ML-r²SCAN with HSE06's shift gives amorphous Ge18B6S31Se45 (remark: a learned potential made the glass; this method failed a lab check) a predicted Tauc gap of 1.95 eV.
ML-DFT (r2SCAN) gives a (1 0 2)-oriented tetragonal Ga3Bi surface (P4mm, no. 99) a work function of 4.10 eV.
ML-DFT (r2SCAN) predicts that a (1 0 2)-oriented tetragonal Ti3In2Bi surface (P4/mmm, no. 123) has a work function of 4.11 eV.
ML-r²SCAN+rVV10 predicts that trigonal Mg3AsP (P3m1, no. 156) has a hole mass of 0.61 m_e.
ML-r²SCAN+rVV10 predicts that amorphous Hf0.92Ba0.08O0.94N0.65 (remark: a learned potential made the glass) has a density of 9.49 g/cm³.
ML-r²SCAN with HSE06 band edges predicts that the Sc5Si3–O-terminated diamond(001) interface (remark: this method failed a lab check) has an electron barrier of 3.24 eV.
ML-r²SCAN+rVV10 predicts that monoclinic K16Si7CSe8S16 (Cm, no. 8) has a mean electron effective mass of 1.89 m_e.
ML-DFT (r2SCAN) gives HgMnWO6 (P312) (temperature: 300) a mean lattice thermal conductivity with one isotope of each element at 300 K by the Boltzmann equation in r2SCAN of 3.9 W/(m K).
ML-r²SCAN with HSE06 band edges gives Sc3RuC4 on ZnS(001) (remark: this method failed a lab check) an electron barrier of 0.76 eV.
ML-r²SCAN+rVV10 gives triclinic Sc10Ga2Cu3Te2Pd4 (P1, no. 1) a shear modulus of 37.0 GPa.
ML-DFT (r2SCAN) gives triclinic PdCu15Ti12O48 (P1, no. 1) a predicted band gap of 0.24 eV.
ML-r²SCAN+rVV10 predicts that a (1 0 -1)-oriented monoclinic RbBaNbS4 surface (P2_1/m, no. 11) has a surface energy of 0.28 J/m2.
ML-DFT (r2SCAN) predicts that orthorhombic NaTaNb12O33 (Pmmm, no. 47) (remark: without LO-TO splitting) has a highest zone-center phonon frequency of 974 cm-1.
ML-r²SCAN+rVV10 gives a (0001)-oriented rhombohedral NaCd2Zn2P3 surface (R-3m, no. 166) a surface energy of 0.58 J/m2.
ML-DFT (r2SCAN) gives a neutral thallium-site vacancy in orthorhombic La3Mg2Au3Tl (Amm2, no. 38) (Tl-rich) a formation energy of 1.46 eV.
ML-DFT (r2SCAN) gives monoclinic Ce18Si5Ge6Te9S (C2/m, no. 12) a shear modulus of 33.5 GPa.
ML-HSE06+SOC predicts that the InxGa1−xAs (x = 0.4375)/In0.875Ga0.125As0.875Sb0.125 interface grown on InP(001) (remark: this method failed a lab check) has a hole barrier from the first layer into the second of -0.27 eV.
ML-r²SCAN+D3 predicts that amorphous S46Ge25Se16Ga13 (remark: a learned potential made the glass) has a predicted gap without tail states of 2.01 eV.
ML-DFT (r2SCAN) predicts that tetragonal Cs2InGaTe4 (I-4m2, no. 119) has a predicted band gap of 1.22 eV.
ML-DFT (LDA) predicts that ZrNi4B (P6/mmm) has a formation energy of -0.49 eV/atom.
ML-hybrid DFT (HSE06) predicts that Li2InTeSe2 (Pccm) has a predicted band gap of 1.01 eV.
ML-DFT (r2SCAN) gives a dilute Cu solute in W (Im-3m) a heat of solution from its element of 1.63 eV.
an ML model of the study of a defect (r²SCAN, against HSE06's band edges) predicts that interstitial Al in CuInSnSe4 (I-4) (remark: further charges may be stable) has a defect's formation energy in mid-gap, under the growth that favours it of 2.06 eV.
ML-r²SCAN+rVV10 predicts that Hg2GeS4 (I-42m) (temperature: 300) has a mean lattice thermal conductivity with one isotope of each element at 300 K by the Boltzmann equation in r2SCAN of 0.65 W/(m K).
ML-DFT (r2SCAN) gives Na2Gd2Y2Se3S4 (C2/c) an electronic permittivity by r2SCAN of 5.43.
ML-DFT (r2SCAN) predicts that the (11-23) surface of Y2NbO5 (R-3m) (from the bulk band edges) has an ionization energy of 3.48 eV.
ML-r²SCAN+rVV10 predicts that Cs2K4Sr3LaCu6P7 (C2) has a bulk modulus of 31.7 GPa.
ML-DFT (r2SCAN) predicts that trigonal Mn4OsC (P-3m1, no. 164) has a predicted band gap of 0.00 eV.
ML-DFT (r2SCAN) gives trigonal Pb3Ni3MoO6(PO4)2 (P321, no. 150) a mean electron effective mass of 4.4 m_e.
ML-r²SCAN+rVV10 predicts that amorphous Bi45Sb30Ga25 (remark: a learned potential made the glass) has a Young's modulus of 35.3 GPa.
ML-r²SCAN+rVV10 predicts that amorphous B0.64N0.06H0.3 (density 1.470 g/cm³) (remark: a learned potential made the glass) has a Young's modulus of 80 GPa.
ML-r²SCAN+rVV10 with HSE06 band edges predicts that GaSe monolayer in contact with Pd(111) (remark: this method failed a lab check) has an electron barrier of 1.23 eV.